Surrogate-model predictions

At the ML-predicted r2SCAN+rVV10 level, a Nb3Te (111) (Pm-3n)/Ni3P (110) (I-4) stack shows a work of separation per unit area of 3.42 J m-2.